Machine-learning estimates, not calculations

When a body-centered tetragonal Pa(110)/cubic SrTl(111) stack is calculated with ML-predicted r2SCAN+rVV10, the interfacial work of separation is 1.9 J/m2.